Machine-learning estimates, not calculations

α-Al2O3 in R-3c, complex of a Be_Al substitution and C substituting for Al
functional: ML-HSE06
energy lowering upon pairing, Be_Al(-1) + C_Al(-3) → Be_Al–C_Al(-4): -0.68 eV

3C-SiC, Cl on Si's site next to a vacancy of C
functional: ML-HSE06
energy released by the reaction Cl_Si(+1) + v_C(+1) → Cl_Si–v_C(+2): 2.56 eV

wurtzite GaN in P63mc, complex of the Zr-on-Ga substitution and the Fe_Ga substitutional defect at nearest-neighbour separation
functional: estimated HSE06
defect-pair binding energy for Fe_Ga(0) + Zr_Ga(+1) → Fe_Ga–Zr_Ga(+1): 0.09 eV

β-Ga2O3, La on the Ga sublattice with the Ta-on-Ga substitution as its nearest neighbour
functional: surrogate HSE06
binding energy associated with La_Ga(0) + Ta_Ga(0) → La_Ga–Ta_Ga(0): 0.17 eV

c-Si, complex of B at a site normally held by Si and interstitial Li at nearest-neighbour separation
functional: ML-predicted HSE06
neutral complex dissociation energy: 1.48 eV

germanium, interstitial lithium paired with a sodium atom at an interstitial site
functional: ML-estimated HSE06
binding energy, neutral complex from neutral partners: 0.05 eV

Hf0.5Zr0.5O2 in hafnia's polar orthorhombic form, with Hf and Zr in alternate (001) planes, Zn_Hf-Co_i complex
functional: estimated HSE06
binding energy (positive if they attract) (Zn_Hf(-2) + Co_i(+3) → Zn_Hf–Co_i(+1)): 2.19 eV

zinc-blende GaAs, 1NN complex of Na at a site normally held by Ga with Li at a site normally held by Ga
functional: ML-estimated HSE06
pair binding energy (Li_Ga(0) + Na_Ga(0) → Li_Ga–Na_Ga(0)): 0.9 eV